Estimates, from a fitted model

For each compound: ML-estimated Debye temperature [K]; ML-estimated bulk modulus [GPa]; ML-estimated atomic volume Ω [Å³]; ML-estimated shear modulus [GPa]; ML-estimated enthalpy of formation ΔH_f [eV/atom]
CeZnC | 324, 100, 17.89, 52, -0.46
CeAl$_{2}$Ge$_{2}$ | 295, 75, 22.0, 37.6, -0.53
tetragonal KYO$_{2}$ (P4/nmm, No. 129) | 464, 80, 15.96, 55, -3.09
Y$_{2}$InPd$_{3}$ | 238, 100, 20.0, 37.4, -0.87
orthorhombic SrPtSb$_{2}$ (Pnma, No. 62) | 222, 73, 25.8, 29.3, -0.82
BaNiP | 267, 73, 22.3, 32.4, -0.93
KNdO$_{2}$ | 370, 76, 17.65, 45.1, -2.93
CaGe$_{2}$Pt$_{2}$ | 195, 120, 18.44, 24.2, -0.79
Fe$_{0.29}$Mn$_{0.71}$ | 426, 120, 12.14, 74, -0.05
Ga$_{4}$TiV$_{2}$ | 467, 130, 14.81, 90, -0.34
cubic WO$_{2.8}$F$_{0.2}$ (Pm$\bar{3}$m, No. 221) | 383, 140, 13.58, 79, -2.21
TiIr$_{2}$B$_{2}$ | 335, 290, 11.15, 117, -0.68
NbAgS | 243, 110, 17.39, 43.7, -0.62
K$_{2}$BaGeSe$_{4}$ | 183, 23, 30.7, 12.1, -1.36
HfNbTe | 227, 54, 22.2, 39.4, -0.61